## AuBa$_3$ (Immm)
ML-r2SCAN results
interband ε2 (3 eV): 2.92

## AgMgP$_2$ (F$\bar{4}$3m)
ML-r2SCAN results
interband ε2 (3 eV): 6.12